# Neural-network predictions for known or invented materials (not first-principles results)

Sr0.5Pb0.5Ti0.75Ge0.25O3/LaScO3 heterojunction grown on LaScO3(001) by an ML model of a dielectric-dependent hybrid with spin–orbit coupling (remark: this method failed a lab check) -> valence band lineup (Sr0.5Pb0.5Ti0.75Ge0.25O3 measured from LaScO3) 0.9 eV
rhombohedral PtP2S6 (#146) by ML-r2SCAN and r2SCAN+rVV10 -> high-frequency dielectric constant 9